Calculated results with some random noise added

When Fe migration by the interstitial mechanism in Al2O3 (R-3c) (corundum, charge +2) is calculated with approximate HSE06 (remark: At the highest saddle the closed shell isn't the lowest electronic state; If the spin changes on the way, to 4 unpaired electrons, the barrier in r2SCAN could be as low as 3.06 eV; If the spin changes on the way, to 4 unpaired electrons, the barrier in HSE06 could be as low as 2.54 eV; If the spin changes on the way, to 2 unpaired electrons, the barrier in r2SCAN in the smaller cell could be as low as 3.61 eV), the E_mig along [0 0 1] is 5.14 eV.

We ran approximate r2SCAN on F_{i} migration in fcc iridium and found that its E_mig for 3D diffusion is 1.95 eV.

We ran approximate HSE06 on Mg_{i} migration in orthorhombic disilicon dinitride oxide (q = +2) and found that its E_mig along [0 0 1] is 0.48 eV.

We ran approximate r2SCAN on Ar_{i} migration in monoclinic hafnia (q = 0) and found that its (1 0 0) in-plane migration barrier is 2.59 eV.

We ran approximate HSE06 on Ru_{i} migration in bixbyite indium(III) oxide (q = +4, unpaired electrons: 2) (remark: The lowest form's or the saddle's largest moves, in the smaller cell and then in HSE06, add up to over 0.8 Å, so HSE06's value is less sure) and found that its E_mig for 3D diffusion is 2.2 eV.

We ran approximate r2SCAN on Mg_{i} migration in hexagonal boron nitride (q = +2) and found that its (0 0 1) in-plane migration barrier is 1.38 eV.

When S_{i} migration in wurtzite zinc oxide (q = +2) is calculated with approximate r2SCAN, the (0 0 1) in-plane migration barrier is 0.74 eV.

When Br_{i} migration in hexagonal lanthana (q = +1) is calculated with approximate HSE06, the (0 0 1) in-plane migration barrier is 2.36 eV.

When Mg_{i} migration in monoclinic zirconium dioxide (q = +2) is calculated with approximate r2SCAN, the E_mig for 3D diffusion is 2.67 eV.

When diffusion of the Si_{Cd}-V_{Cd} complex in zincblende cadmium telluride (q = 0) is calculated with approximate r2SCAN, the E_mig for 3D diffusion is 1.67 eV.

When vacancy-mediated vanadium diffusion on the Ag sublattice in fcc silver is calculated with approximate r2SCAN, the E_mig for 3D diffusion is 1.3 eV.

We ran approximate HSE06 on Fe_{i} migration in 4H-silicon carbide (q = 0, unpaired electrons: 2) and found that its (0 0 1) in-plane migration barrier is 1.96 eV.

We ran approximate r2SCAN on He_{i} migration in zincblende gallium arsenide (q = 0) and found that its E_mig for 3D diffusion is 0.62 eV.

When Mn_{i} migration in rutile germania (q = +3, unpaired electrons: 4) is calculated with approximate r2SCAN, the E_mig along [0 0 1] is 0.42 eV.

When In_{i} migration in ordered ferroelectric Hf0.5Zr0.5O2 (q = +1) is calculated with approximate HSE06, the E_mig along [1 0 0] is 1.16 eV.

We ran approximate r2SCAN on Ni migration by the vacancy mechanism in Rh (Fm-3m) (fcc, on Rh's site, paired with a vacancy of Rh) and found that its E_mig for 3D diffusion is 0.99 eV.

We ran approximate r2SCAN on F_{i} migration in diamond-cubic silicon (q = +1) (remark: At the lowest form or the saddle a carrier is only weakly bound, and spreads over much of the supercell) and found that its E_mig for 3D diffusion is 2.12 eV.

When Na_{i} migration in zincblende gallium phosphide (q = +1) is calculated with approximate r2SCAN, the E_mig for 3D diffusion is 1.37 eV.

When Pd_{i} migration in rocksalt magnesium oxide (q = 0) is calculated with approximate r2SCAN, the E_mig for 3D diffusion is 0.59 eV.

We ran approximate r2SCAN on K_{i} migration in cuprite copper(I) oxide (q = +1) and found that its E_mig for 3D diffusion is 0.11 eV.

We ran approximate HSE06 on Sb_{i} migration in rhombohedral yttrium oxyfluoride (q = -1) (remark: In r2SCAN the search met a form with two or more host atoms on other elements' sites, 1.8 eV under the path's top) and found that its (0 0 1) in-plane migration barrier is 1.55 eV.

We ran approximate r2SCAN on diffusion of the Cu_{Ti}-V_{Ti} complex in rocksalt titanium carbide (remark: The search reached its limit of time before it had tried every likely hop, so a lower path is likelier than usual; The C atoms round a vacancy of Ti can bond to each other in many ways, of which a search meets only some) and found that its E_mig for 3D diffusion is 4.95 eV.

We ran approximate r2SCAN on P_{i} migration in bixbyite yttria (q = -1) and found that its E_mig for 3D diffusion is 1 eV.

We ran approximate r2SCAN on Ge_{i} migration in zircon-type hafnium silicate (q = 0) (remark: The lowest form's or the saddle's largest moves, in the smaller cell and then in HSE06, add up to over 0.8 Å, so HSE06's value is less sure) and found that its E_mig along [0 0 1] is 0.23 eV.

We ran approximate r2SCAN on C migration by the interstitial mechanism in TiN (Fm-3m) (rock-salt) and found that its E_mig for 3D diffusion is 2.2 eV.

When Ag_{i} migration in rutile tin dioxide (q = +2, unpaired electrons: 1) is calculated with approximate r2SCAN, the E_mig along [0 0 1] is 0.44 eV.

When Co migration by the interstitial mechanism in YF3 (Pnma) (orthorhombic, charge +3) is calculated with approximate r2SCAN (remark: At the highest saddle the closed shell isn't the lowest electronic state; If the spin changes on the way, to 4 unpaired electrons, the barrier in r2SCAN could be as low as 2.11 eV; If the spin changes on the way, to 4 unpaired electrons, the barrier in HSE06 could be as low as 1.87 eV; If the spin changes on the way, to 2 unpaired electrons, the barrier in r2SCAN in the smaller cell could be as low as 2.62 eV), the E_mig along [0 1 0] is 2.21 eV.

We ran approximate r2SCAN on Ga_{i} migration in tetragonal STO (q = +3) and found that its E_mig for 3D diffusion is 0.13 eV.

We ran approximate r2SCAN on Ag_{i} migration in ordered crystalline IGZO (q = +1) and found that its E_mig along [0 1 0] is 0.39 eV.

When W migration by the interstitial mechanism in ZnSe (F-43m) (zinc-blende, charge +1, unpaired electrons: 1) is calculated with approximate r2SCAN (remark: The search reached its limit of time before it had tried every likely hop, so a lower path is likelier than usual; If the spin changes on the way, to 3 unpaired electrons, the barrier in r2SCAN could be as low as 0.72 eV), the E_mig for 3D diffusion is 0.69 eV.

We ran approximate r2SCAN on He migration by the interstitial mechanism in Au (Fm-3m) (fcc) (remark: The final single points moved r2SCAN's barrier by -0.08 eV, so it depends on the k-points, or on which electronic state a run finds) and found that its E_mig for 3D diffusion is 0.2 eV.

When S_{i} migration in anatase titanium dioxide (q = +2) is calculated with approximate HSE06, the E_mig for 3D diffusion is 1.34 eV.